# Machine-learning estimates for real and hypothetical materials (not first-principles results)

ML-DFT-r2SCAN run on VBaSb in P4/nmm finished: rigidity modulus = 16 GPa
ML-r2SCAN+rVV10 with HSE06 band edges run on cubic SnTe(110)/rhombohedral Al₂O₃(11-23) stack, fit 2 finished: valence-band offset (SnTe minus Al₂O₃) = 3.9 eV
ML-r2SCAN+rVV10 run on Cs4Fe2S5 in I41/amd, (110) surface finished: VBM depth below vacuum = 3.5 eV
ML-DFT-HSE06 run on GaPHCl in P-3m1 finished: predicted band gap E_g = 2.9 eV